Surrogate-model predictions

Fd-3m PrMg2(100) on P63/mmc Zr(10-11) by surrogate r²SCAN+rVV10 => work of separation W_sep 2.39 J m⁻²
Ba (110) coating on thortveitite-type Sc2Si2O7 (110) by surrogate r²SCAN+rVV10 (remark: this method failed a lab check: a work of adhesion's change between two substrates) => work of separation W_sep 0.74 J m⁻²
I4/mmm NbPd3(112) on Pnma YAlO3(001) by surrogate r²SCAN+rVV10 (remark: this method failed a lab check: work of separation) => work of separation W_sep 2.13 J m⁻²
Pd (111) coating on rock salt-type HfC (110) by surrogate r²SCAN+rVV10 (remark: this method has passed no lab check, and failed one on pairs that react) => work of separation W_sep 4.65 J m⁻²